Formula; Method; Remark; low-frequency dielectric constant
amorphous GeO2–B2O3 (71.8 mol% GeO2, 28.2 mol% B2O3); ML-r²SCAN; a learned potential made the glass; 4.73
amorphous Nb71Si21Zr8 oxide; ML-r²SCAN; a learned potential made the glass; 16.7